Rough figures, taken from calculations and perturbed at random

## low quartz (SiO2), H_i defect directly beside the Si vacancy
approximate HSE06 results
remark: v_Si–H_i(-1) may not be converged
transition level above valence band (-1/-2): 4.37 eV

## β-Si3N4 (P63/m), complex of C on the Si sublattice and a single O interstitial at nearest-neighbour separation
approximate HSE06 results
remark: C_Si–O_i(-4) can rearrange into a lower defect; some electrons of C_Si–O_i(-4) may be the host's own; C_Si–O_i(-4) may not be converged; C_Si–O_i can rearrange into a lower defect
transition level above valence band (-2/-4): 4.83 eV